{"formula": "BaPt2GaSi", "sg": "Imm2", "xc": "ML-DFT-r2SCAN", "predicted band gap [eV]": 0.00}
{"formula": "La3Sr2TaO9", "sg": "P1", "xc": "ML-DFT-r2SCAN", "mean lattice thermal conductivity with one isotope of each element at 300 K by the Boltzmann equation in r2SCAN [W/(m K)]": 1.64}
{"formula": "BeHgZn2P4", "sg": "P21", "case": "(001) surface", "xc": "ML-DFT-r2SCAN", "ionization energy [eV]": 4.82}
{"formula": "MgTeS3", "sg": "Fmm2", "xc": "ML-DFT-HSE06", "predicted band gap [eV]": 1.58}